Output of a DFT surrogate for real and hypothetical materials:

La2Cu3CdGa4 (P-4m2)
functional: ML-r2SCAN meta-GGA
stiffness matrix element C33: 123 GPa

HgCa4Te3 (P4mm)
functional: ML-r2SCAN+rVV10
stiffness matrix element C33: 71 GPa

Ag2ZnSnSe3S (Cm)
functional: ML-r2SCAN+rVV10
stiffness matrix element C33: 73 GPa

PtCrCoIr (Pmmm)
functional: ML-r2SCAN meta-GGA
stiffness matrix element C33: 336 GPa

Sr6Mg3Ga2Ag11 (Immm)
functional: ML-r2SCAN meta-GGA
stiffness matrix element C33: 67 GPa

Sr3GaGeSn2 (Imm2)
functional: ML-r2SCAN meta-GGA
stiffness matrix element C33: 81 GPa

Ca4GaAl (Cmmm)
functional: ML-r2SCAN meta-GGA
stiffness matrix element C33: 51 GPa

Ca3MgPt4 (I4/mmm)
functional: ML-r2SCAN meta-GGA
stiffness matrix element C33: 124 GPa

ScHo3As4 (Amm2)
functional: ML-r2SCAN+rVV10
stiffness matrix element C33: 169 GPa

V3InCo2Pt3 (I4/mmm)
functional: ML-r2SCAN meta-GGA
stiffness matrix element C33: 247 GPa

Mn6Nb15Ni5Mo4 (P-42m)
functional: ML-r2SCAN meta-GGA
stiffness matrix element C33: 305 GPa

Nd8AuGa2 (C2/m)
functional: ML-r2SCAN meta-GGA
stiffness matrix element C33: 68 GPa

CaBe3SiN4 (I41/a)
functional: ML-r2SCAN meta-GGA
stiffness matrix element C33: 323 GPa

Y5MgZn6 (Immm)
functional: ML-r2SCAN meta-GGA
stiffness matrix element C33: 118 GPa

MgTiF6 (P2)
functional: ML-r2SCAN+U
stiffness matrix element C33: 92 GPa

AgIn5Te8 (P-42m)
functional: ML-r2SCAN+rVV10
stiffness matrix element C33: 41 GPa